ML estimates for real and hypothetical materials (not calculations):

We ran ML-HSE06 on Ni2Co3O8 (P-1) and found that its estimated band gap is 1.5 eV.
When the Pt(111)/FeB-structured ZrSi(111) interface is calculated with ML-r²SCAN+rVV10 (remark: this method failed a lab check), the work of separation is 4.6 J/m².
When Zr2MnNiO6 (R3) (at a temperature of 300 K) is calculated with ML-r²SCAN+U+rVV10, the isotopically pure lattice thermal conductivity is 8 W/(m K).
We ran an ML model of a dielectric-dependent hybrid with spin–orbit coupling on PbZrO3/AgTa0.5Nb0.5O3 on SrHf0.5Sn0.5O3(001) (remark: this method failed a lab check) and found that its electron barrier from the first layer into the second is -0.9 eV.